Calculated results with some random noise added

formula	symmetry	case	functional	remark	three-dimensional migration energy [eV]
bixbyite Sc2O3	Ia-3	O-vacancy-assisted migration of O-site Cl, singly positive	approximate r²SCAN	At the lowest form or the saddle a carrier is only weakly bound, and spreads over much of the supercell	2.65